Ta4N5 (I4/m) by ML-r2SCAN, quasi-harmonic to first order => mean linear thermal expansion at 300 K by r2SCAN 6 10⁻⁶/K
Hf12BiSb3As8 (P1) by ML-r²SCAN => mean linear thermal expansion at 300 K 9 ppm/K
trigonal SrPtRhO₆ (No. 149) by ML-r2SCAN, quasi-harmonic to first order => mean linear thermal expansion at 300 K by r2SCAN 7 10⁻⁶/K
rhombohedral Ga₄AlSi₃ (No. 146) by ML-r2SCAN, quasi-harmonic to first order => mean linear thermal expansion at 300 K by r2SCAN 13 10⁻⁶/K
orthorhombic Li₂B₃O₄N (No. 36) by ML-r²SCAN => mean linear thermal expansion at 300 K 8 ppm/K
monoclinic GaMoO₃ (No. 6) by ML-r²SCAN => mean linear thermal expansion at 300 K 4 ppm/K
Nb2Be (I4/mcm) by ML-r²SCAN => mean linear thermal expansion at 300 K 6 ppm/K
cubic La₆Ca₂₃ (No. 225) by ML-r2SCAN, quasi-harmonic to first order => mean linear thermal expansion at 300 K by r2SCAN 18 10⁻⁶/K
cubic ScVCrAl (No. 216) by ML-r2SCAN, quasi-harmonic to first order => mean linear thermal expansion at 300 K by r2SCAN 13 10⁻⁶/K
transjordanite (Ni₂P) by ML-r²SCAN => mean linear thermal expansion at 300 K 15 ppm/K
Fe2Ge (Pnma) by ML-r²SCAN => mean linear thermal expansion at 300 K 15 ppm/K
monoclinic Ho₂Cr₂C₃ (No. 12) by ML-r2SCAN, quasi-harmonic to first order => mean linear thermal expansion at 300 K by r2SCAN 7 10⁻⁶/K
cubic FeAg₃ (No. 221) by ML-r²SCAN => mean linear thermal expansion at 300 K 19 ppm/K
SrCu3O4 (P-62m) by ML-r2SCAN, quasi-harmonic to first order => mean linear thermal expansion at 300 K by r2SCAN 11 10⁻⁶/K
monoclinic LuB₃O₆ (No. 9) by ML-r²SCAN => mean linear thermal expansion at 300 K 5 ppm/K
trigonal PSe (No. 164) by ML-r2SCAN+rVV10 => mean linear thermal expansion at 300 K 18 ppm/K